Estimates, from a fitted model

For each compound: ML-estimated average volume per atom [Å³]; ML-estimated ΔH_f [eV atom⁻¹]
ZnU2O7 [P-1]: 14.42 -2.94
CaZrSi1.4Pa0.6O7: 12.93 -3.53
Hf₃Pu: 22.8 -0.10
K₀.₈₁Rb₀.₁₉NpCuS₃: 23.6 -1.48
BKO₅U: 14.87 -2.93
I₄Si₂Th: 36.8 -0.92
ThSe2O8 [Pbca]: 15.02 -1.69
Na2ThMo3O12: 13.72 -2.45
O₉RuTe₂U: 14.63 -1.82
NiO₁₂P₃Th₂: 12.82 -3.01
Al₁₁O₂₅Tl₂U₂ [Cc, no. 9]: 12.11 -3.11
Mo₂₀Pu₃₁: 21.8 -0.02
U3Fe2Pb7: 24.6 -0.09
RhSi₃Th: 17.45 -0.83
BEuO₁₂U₃: 14.32 -3.26
Li₂O₆SeTh [Pnma, no. 62]: 12.07 -2.35
BGeO₆Pa [P312, no. 149]: 12.45 -2.89
MgPo: 35.5 -0.77
FeNi₂Pu₅Si₂: 19.53 -0.50
Si₃Np₀.₉₉Th₀.₀₁: 16.74 -0.40
Cs₃P₇S₁₂Se₁₈Th₂: 28.9 -0.69
Tb2Np [Fd-3m]: 28.9 -0.02
Mg₇Si₆U₄ [Im3̄m, no. 229]: 20.7 -0.37
Pa₂.₇Nb₀.₃Te₄: 29.0 -1.03
Br₆C₂F₅PTh: 25.6 -1.56
Pd₂Th: 20.3 -0.93
RbU3CuSb5As2: 27.0 -0.66
O₁₉Pa₆Sr₄: 14.76 -3.80
Rb6U7W5S39: 26.5 -1.18
O₁₃Re₃SeTh₂: 16.22 -2.36
Br₂K₂MoO₁₂U: 16.68 -1.44
KP₃S₁₁U: 25.5 -0.75